Surrogate-model predictions

- 4H-SiC in P63mc, Mg on Si's site next to S on C's site: ML-predicted HSE06 (remark: shallow levels aren't counted) trap level E_t − E_v (+/0) 0.34 eV